Estimates from a network trained on simulations for real and hypothetical materials.

Compound, Symmetry, Method, Formation energy [eV/atom]
Cr4CoNi3, I4/mmm, ML-DFT (r2SCAN), 0.08
TlSrVSe4, P21/m, ML-r2SCAN+rVV10, -1.16